| compound | symmetry | method | shear modulus [GPa] |
|---|---|---|---|
| Tl4MnCo3O14 | R-3m | ML-r2SCAN | 94 |
| Li₂NiSn₂Bi₈ | #225 | ML-r2SCAN | 11 |
| GaCu3B2P6S18 | C2 | ML-r²SCAN+D4 | 19 |
| Cs3BeSi2Sn3Ge3P9 | P-1 | ML-r²SCAN+rVV10 | 17 |
| Cd4Te3S | Pmm2 | ML-r²SCAN+rVV10 | 14 |
| C₂₆H₁₆CoBr₄O₄ | #2 | ML-r²SCAN+rVV10 | 6 |
| Ac₇LaSc₄N₁₂ | #19 | ML-r2SCAN | 49 |
| Nd₅NaZnAs | #69 | ML-PBEsol | 20 |
| Ba₁₂Sn₂HgPdPt₂ | #123 | ML-r2SCAN | 12 |
| In₃Fe₆NiSb₃Pt₁₉ | #123 | ML-r2SCAN | 68 |
| TbCr₆Ge₆ | #38 | ML-r2SCAN | 81 |
| Ge₃Se₇ | #25 | ML-r²SCAN+rVV10 | 12 |
| SnZr₂O₆ | #70 | ML-r2SCAN | 63 |
| ScNb₃Bi₆S₁₂O₆ | #1 | ML-r²SCAN+U | 26 |
| NiPd₃Ga₄In₄ | #215 | ML-PBEsol | 28 |
| MgCa5In4 | P4/mmm | ML-r2SCAN | 21 |
| Ti₂AgTe₂ | #139 | ML-r2SCAN | 29 |
| Ni2SiGa | P4/mmm | ML-r2SCAN | 51 |
| Rh₂GaGe | #31 | ML-r2SCAN | 64 |
| BaRhSiN | #129 | ML-r2SCAN | 47 |
| GeCo3O6 | P21 | ML-r²SCAN+U | 105 |
| CaNiCoP2 | I-4m2 | ML-r2SCAN | 82 |
| C8H7NO6 | P21/m | ML-r²SCAN+rVV10 | 10 |
| Cu₂BeSiS₄ | #111 | ML-r²SCAN+rVV10 | 47 |